Estimated by a model fitted to DFT

Within ML-predicted HSE06, a complex of a Sn_Hf substitution and a potassium atom at an interstitial site in monoclinic HfO2 (P21/c) (remark: shallow levels aren't counted) is found to have a +1/-1 transition level relative to the CBM (downward) of 1.44 eV.

Within ML-estimated HSE06, the V_Se defect in the first coordination shell of the Mg_Zn substitutional defect in zinc-blende ZnSe (F-43m) (remark: shallow levels aren't counted) is found to have a CBM-referenced depth of ε(+2/0) of 1.1 eV.